ML estimates for known or invented materials (not first-principles results).

[ML-r²SCAN] V4Si2Sb2IrRh (R-3m): predicted bandgap energy = 0.00 eV
[ML-r2SCAN+rVV10] strontium selenide (Fm-3m): predicted bandgap energy = 2.62 eV
[ML-r²SCAN] ordered Ba1.5Sr2.5Cu3MgO12 (Cm): predicted bandgap energy = 0.00 eV
[ML-r²SCAN] Ta2Be6AlBO14 (R3m): predicted bandgap energy = 4.16 eV